Machine-learning estimates for materials that may not exist (not calculations).

[ML-HSE06] a-Mg0.47Si0.34Al0.1Ta0.09O1.525 (remark: a learned potential made the glass): predicted gap with tail states = 5.34 eV
[ML-r²SCAN] a-La0.37Sr0.35Si0.28O1.465 (remark: a learned potential made the glass): predicted gap with tail states = 4.02 eV
[ML-r²SCAN] a-Si0.54Sr0.26La0.2O1.64 (remark: a learned potential made the glass): predicted gap with tail states = 4.45 eV
[ML-HSE06] a-As47Sb22Se31 (remark: a learned potential made the glass): predicted gap without tail states = 1.62 eV
[ML-HSE06] amorphous Sb12As15Se60Te13 (remark: a learned potential made the glass): predicted gap without tail states = 1.67 eV
[ML-r²SCAN] a-MgSiOxNy (Mg:Si = 56:44, O:N = 78:22) (remark: a learned potential made the glass): predicted gap with tail states = 3.29 eV
[ML-HSE06] amorphous Si81Sc12Ta7 oxide (remark: a learned potential made the glass): predicted gap with tail states = 5.63 eV
[ML-HSE06] a-SiYOxNy (Si:Y = 89:11, O:N = 86:14) (remark: a learned potential made the glass): predicted gap with tail states = 4.95 eV
[ML-HSE06] amorphous Al68Si25Ti7 oxide (remark: a learned potential made the glass): predicted gap with tail states = 4.57 eV
[ML-HSE06] a-YSiMgOxNy (Y:Si:Mg = 48:41:11, O:N = 70:30) (remark: a learned potential made the glass): predicted gap with tail states = 4.21 eV
[ML-r²SCAN+D3] amorphous Ge26Si17Se38S19 (remark: a learned potential made the glass): predicted gap without tail states = 1.92 eV
[ML-r²SCAN+D3] a-Ge27Sb8Se65 (remark: a learned potential made the glass): predicted gap without tail states = 1.71 eV